Estimated by a model fitted to DFT

When Cu$_{\mathrm{i}}$–Hf$_{\mathrm{Si}}$ in zircon (ZrSiO$_4$) is calculated with surrogate DFT-HSE06 (remark: shallow levels aren't counted), the transition level above valence band (+2/+1) is 2.18 eV.